Estimates for ideal, clean interfaces

1. cubic Si(110) on a tetragonal BaSrTi2O6(110) [perovskite (100)] substrate: ML-r2SCAN+rVV10 interfacial work of separation 1.39 J m-2
2. tetragonal Nb5Si3(101) on a tetragonal TiAl3(112) substrate: ML-r2SCAN+rVV10 interfacial work of separation 3.44 J m-2